Learned estimates of DFT results for known or invented materials (not first-principles results):

Q: What does ML-r²SCAN give for CsSc4Ir12Zn2Sn2 [I4/mmm, no. 139]?
A: The bulk modulus is 94 GPa.

Q: What does ML-r2SCAN+U give for Mn13Ga4Ge2As2O28 [C2/m, no. 12]?
A: The bulk modulus is 143 GPa.

Q: What does ML-r2SCAN+U give for BaRa15Cu8O24 [C2]?
A: The bulk modulus is 80 GPa.

Task: estimate the ML-PBEsol result for Sr2CaIr8InSn6Si2 [P4/mmm, no. 123].
Answer: bulk modulus 115 GPa

Task: estimate the ML-r²SCAN result for Mn4InCo2Au [Imm2, no. 44].
Answer: bulk modulus 118 GPa

Q: What does ML-r²SCAN give for Ta3Mg [P42/n]?
A: The bulk modulus is 141 GPa.

Task: estimate the ML-r2SCAN+U result for Ni3PdPt2O9 [P-3, no. 147].
Answer: bulk modulus 192 GPa

Q: What does ML-r²SCAN give for Ni6PtAu [Fm-3m]?
A: The bulk modulus is 207 GPa.